Neither calculated nor measured, every value below is a machine-learned model's estimate of what the named method would find. Some random noise has been added.

The estimated HSE06 data give the pair binding energy (energy of the isolated neutral defects minus that of the neutral pair) for the S_O substitutional defect immediately neighbouring an interstitial H atom in Ga2O3 (C2/m) as about -0.7 eV.
Result for Y on the Si sublattice paired with the Pd_i defect at nearest-neighbour distance in α-quartz SiO2 (remark: all defects neutral), estimated HSE06 level, defect-defect binding energy: 6.31 eV.
The table lists the estimated r2SCAN segregation energy per dopant atom for interstitial Mo at an interface site in the Yb3Ge5/Ge(001) stack (remark: an idealized interface) as -1.80 eV.
For the first-neighbour pair formed by the Ni-on-Si substitution and interstitial C in silicon, the estimated HSE06 complex binding energy (sum of the two neutral formation energies minus that of the neutral pair) is about 2.4 eV.
The estimated HSE06 data give the incremental interstitial binding energy for an extra F atom between lattice sites added to a complex of one vacancy and four Te on adjoining lattice sites in Ge (remark: all defects neutral) as 1.2 eV.
For the neutral-pair binding energy (positive when the pair is more stable than its separate neutral parts) for a single Bi atom replacing S and the Ag adatom on neighbouring sites in monolayer MoS2, the estimated HSE06 value is 1.4 eV.
